Surrogate-model predictions for known or invented materials (not simulated directly).

1. NaSn4S8 (C2/m): ML-r2SCAN+rVV10 maximum Drude plasma frequency 2.83 eV
2. BaCaPd₂P₂ (P-3m1): ML-r2SCAN meta-GGA maximum Drude plasma frequency 5.69 eV
3. Ca6ScGa3Ge4Au33 (P4/mmm): ML-r2SCAN meta-GGA maximum Drude plasma frequency 4.78 eV
4. La2AlIn3 (Fmmm): ML-r2SCAN meta-GGA maximum Drude plasma frequency 3.96 eV